A fitted model's guesses for real and hypothetical materials:

1. Hf$_{2}$SnCo [P6$_{3}$/mmc]: ML-DFT-r2SCAN plasma frequency 3.0 eV
2. ScSn3BMoN8 [C2/c], (110) surface: ML-DFT-r2SCAN IP 5.5 eV
3. Re(0001) on SrF2(111) (fluorite structure): ML-r2SCAN+rVV10 with HSE06 band edges barrier height Φ$_{Bn}$ 3.4 eV
4. PbZn$_{2}$(PO$_{4}$)$_{2}$ [P2$_{1}$/c]: ML-DFT-r2SCAN B$_{0}$ 61 GPa
5. SrEuH$_{2}$Br$_{2}$ [R$\bar{3}$m]: ML-DFT-r2SCAN electron effective mass m* 0.7 m0
6. bilayer ZnC2N2S2: ML-r2SCAN+rVV10 (remark: this method failed a lab check) separation energy per unit area 0.21 J/m²
7. glassy As$_{28}$In$_{8}$Mg$_{11}$Te$_{53}$: ML-r2SCAN with HSE06's shift (remark: a learned potential made the glass; this method failed a lab check) estimated optical gap E$_{opt}$ from Tauc extrapolation 0.9 eV
8. glassy Ta$_{2}$O$_{5}$-La$_{2}$O$_{3}$-SrO-SiO$_{2}$ (19.8 mol% SrO, 17.4 mol% La$_{2}$O$_{3}$ and 14.9 mol% SiO$_{2}$, balance Ta$_{2}$O$_{5}$): ML-DFT-r2SCAN (remark: a learned potential made the glass) static relative permittivity 17
9. Ba4ScIn3Cu4Te12 [P-1]: ML-DFT-HSE06 ε$_{∞}$ 8
10. Pt$_{2}$SnS$_{6}$ [C2/m], S-site Cl (ClS): ML-r2SCAN+rVV10 with HSE06 band edges (remark: further charges may be stable) transition level ε(0/+1) measured from the VBM 1.3 eV
11. Ba2NiHf3 [Cm]: ML-DFT-PBEsol shear modulus 14 GPa
12. Be (0001) bonded to MnP-type IrSi (011): ML-r2SCAN+rVV10 (remark: this method failed a lab check) interface separation energy 2.9 J/m²